{"formula": "β-Al0.5In0.25Ga1.25O3/β-(InxGa1−x)2O3 (x = 0.25) heterostructure grown on β-Al0.25Ga1.75O3(−201)", "xc": "an ML model of a dielectric-dependent hybrid + spin-orbit coupling", "remark": "this method failed a lab check", "conduction band lineup (β-In0.5Ga1.5O3 measured from β-Al0.5In0.25Ga1.25O3) [eV]": -0.46}
{"formula": "ML ZrS3/TiC(100) interface", "xc": "ML-r2SCAN+rVV10 with HSE06 band edges", "remark": "this method failed a lab check", "φBn [eV]": 0.10}
{"formula": "intermetallic Y14Cd5Hg7Ir7 (0 0 1) surface", "sg": "No. 12", "xc": "ML-r2SCAN+rVV10", "E_vac − EF [eV]": 3.87}
{"formula": "amorphous As63Y37 oxynitride with 32% N", "xc": "ML-DFT-r2SCAN", "remark": "a learned potential made the glass", "ΔEf [eV/atom]": -2.04}
{"formula": "Zr2Pd9Ga", "sg": "P4/mmm", "case": "(112) surface", "xc": "ML-RPBE", "E_ads(Cl) from RPBE [eV]": -1.56}
{"formula": "SrZr4(PO4)6", "sg": "No. 148", "case": "(Sr_Zr + Zr_Sr) defect complex, charge: 0", "xc": "ML-DFT-r2SCAN", "site-exchange energy for two neighboring atoms [eV]": 3.66}
{"formula": "film of IrGa on InGaP2(001)", "xc": "ML-DFT-r2SCAN", "interface energy E_int [J/m²]": 0.63}
{"formula": "fcc Au(110) contact on orthorhombic LaYO3(100)", "xc": "ML-r2SCAN+rVV10 with HSE06 band edges", "remark": "this method failed a lab check", "φBn [eV]": 3.90}
{"formula": "Li2USnSe4", "sg": "R-3", "case": "neutral Li vacancy, Li-rich", "xc": "ML-DFT-r2SCAN", "defect formation energy [eV]": 2.14}
{"formula": "Bi3BO6 (0 0 1) surface", "sg": "No. 2", "case": "from the bulk band edges", "xc": "ML-DFT-HSE06", "ionization energy [eV]": 5.88}
{"formula": "Pt(001) on Na2O(111) (antifluorite structure)", "xc": "ML-r2SCAN+rVV10 with HSE06 band edges", "φBn [eV]": 2.57}
{"formula": "intermetallic Sr3Hf2Al5Ag6", "sg": "No. 166", "xc": "ML-DFT-r2SCAN", "intraband plasma frequency [eV]": 2.80}
{"formula": "amorphous Zr-Ge-Hf-Y-O (cation ratio Zr:Ge:Hf:Y = 64:22:9:5)", "xc": "ML-r2SCAN with HSE06's shift", "remark": "a learned potential made the glass; this method failed a lab check", "estimated optical band gap (Tauc) [eV]": 5.18}
{"formula": "intermetallic Ca3PdAg", "sg": "No. 14", "xc": "ML-DFT-r2SCAN", "E_f [eV/atom]": -0.41}
{"formula": "Ca17MgGa18Se18S27", "sg": "No. 156", "xc": "ML-DFT-HSE06", "estimated energy gap [eV]": 1.74}
{"formula": "hafnium tungsten oxide Hf7WO16", "sg": "No. 71", "case": "(1 1 2) surface plane", "xc": "ML-DFT-r2SCAN", "specific surface energy [J/m²]": 1.34}